Rough figures, taken from calculations and perturbed at random

[approximate HSE06] carbon (C) (#227), arsenic-vacancy complex (V_C–As_C): binding energy (positive if they attract) (As_C(+1) + v_C(0) → As_C–v_C(+1)) = 5.35 eV
[approximate HSE06] monoclinic ZrO2 (P21/c), Ta on Zr's site next to Y on Zr's site (remark: the host may rearrange around Y_Zr(+1)): binding energy (positive if they attract) (Fermi level at the host's own trapped hole's level) = 0.07 eV
[approximate HSE06] polar orthorhombic hafnium dioxide (#29), tantalum-carbon pair (Ta_Hf–C_O): binding energy (positive if they attract) (C_O(-2) + Ta_Hf(-1) → C_O–Ta_Hf(-3)) = 0.45 eV
[approximate HSE06] wurtzite GaN (P63mc), C on Ga's site next to Fe on Ga's site: binding energy (positive if they attract) (Fermi level at mid-gap) = -0.03 eV
[approximate HSE06] wurtzite AlN (P63mc), Ca on Al's site next to O on N's site: binding energy (positive if they attract) (Ca_Al(0) + O_N(+1) → Ca_Al–O_N(+1)) = 0.68 eV
[approximate HSE06] alpha-quartz silicon(IV) oxide (#154), vacancy-fluorine pair (V_O–F_O) (remark: the host may rearrange around F_O(0)): binding energy (positive if they attract) (F_O(0) + v_O(0) → F_O–v_O(0)) = 0.87 eV
[approximate HSE06] elemental silicon (Si), carbon-bismuth pair (C_Si–Bi_Si): binding energy (positive if they attract) (Bi_Si(+1) + C_Si(0) → Bi_Si–C_Si(+1)) = -0.06 eV
[approximate HSE06] gallium monoarsenide (GaAs), vacancy-oxygen pair (V_As–O_As) (remark: the host may rearrange around O_As–v_As(0); O_As–v_As can rearrange into a lower defect; v_As can rearrange into a lower defect): binding energy (positive if they attract) (Fermi level at mid-gap) = 0.37 eV